Rough figures, taken from calculations and perturbed at random.

For the binding energy of the complex ((Y_Al-Oᵢ)⁰ formed from Y_Al⁰ + Oᵢ⁰, energy cost of separating the pair) for a complex of aluminum-site yttrium and an oxygen interstitial in α-aluminum oxide (R3̄c), the approximate r²SCAN value is about 1.03 eV.
If approximate r²SCAN is used for niobium-vacancy-assisted migration of niobium-site magnesium in Nb (niobium), the resulting dopant–vacancy binding energy (positive for a bound pair) is 0.36 eV.
Within approximate HSE06, the (1−/2−) thermodynamic transition level above the valence band edge for a complex of yttrium-site silicon and yttrium-site zirconium in cubic yttria comes to 5.1 eV.
The approximate r²SCAN data give the lowest obtained energy ΔE_min at 4.18 Å defect spacing and charge -3, measured from the closest-pair configuration for C on O's site next to La on Hf's site in HfO2 (Pca21) as -0.51 eV.
For InAs/In0.75Ga0.25P on InP(001), approximate HSE06 + SOC gives the band offset CBM(In₀.₇₅Ga₀.₂₅P) − CBM(InAs) as 0.3 eV.
With exchange and correlation described by approximate r2SCAN+rVV10 with HSE06 band edges, the band offset CBM(PbSe) − CBM(YScO₃) for the PbSe(110)/YScO₃(100) interface is -3.1 eV.
Here the migration barrier along [0 0 1] for migration of the gallium interstitial in ZrSiO₄ (zirconium silicate) (I4₁/amd, zircon-type, charge state +1) is given by approximate HSE06 as about 0.1 eV.
Modelling a complex of silicon-site aluminum and the oxygen interstitial in beta-silicon nitride (P6₃/m) (remark: the host may rearrange around Al_Si–O_i(-3)) with approximate PBE0, one finds that the (1−/3−) thermodynamic transition level above the valence band edge is 3.65 eV.
